Estimates, from a fitted model

Columns: ML-estimated transverse sound velocity [km/s]; ML-estimated formation enthalpy [eV atom⁻¹]; ML-estimated Debye temperature [K]
HfNiSb: 2.3 -0.67 284
Ba(LiS)₂: 3.0 -1.9 354
Mg₂Si₀.₄₇₀₄Ti₀.₀₁₉₆Sn₀.₅Bi₀.₀₁: 3.6 -0.24 419
Ca3Co2(SeO4)3: 2.8 -1.9 379
Mg2Si0.79Ge0.2As0.0001Sb0.0099: 4.6 -0.26 543
Ca₂.₉₉Ni₀.₀₁Fe₁.₉₄Al₀.₀₆Si₃O₁₂: 4.8 -3.0 726
CuTaSO: 2.6 -1.4 294
ErFe9.8Ti0.2V2: 3.0 -0.09 406
Fe₃AlC₂: 4.0 -0.10 559
SrCa₂As₂: 2.6 -1.3 267
Ti2BO: 5.3 -1.9 733
Zr3SnN: 3.0 -1.2 308
Te₂Pt₃Pb₂: 1.3 -0.33 147
YbCoSb: 2.2 -0.69 238
CaAlInSe4: 2.0 -1.3 220
MnW: 2.8 0.05 368
CaNiSb: 2.5 -0.73 282
ZrPt2: 2.0 -1.0 248
LuCo₀.₁Ni₀.₉Sb: 2.6 -0.9 312
Ti₃Al₀.₉₅B₀.₀₅CN: 5.5 -1.2 737
Ni₄Sb₉.₈₁Ge₂.₁₉: 2.3 -0.22 249
Na₄Eu₂Cd₂Ge₃: 1.9 -0.42 206
Zn₀.₀₅In₀.₉₅Te₀.₀₅As₀.₉₅: 2.2 -0.28 239
LuNi0.87Co0.13Sb: 2.6 -0.9 311